Surrogate-model predictions

- Zr₃Te(110) deposited on Ca₃SnO(110): surrogate r2SCAN+rVV10 (remark: this method failed a lab check: work of separation) work of separation 1.49 J m⁻²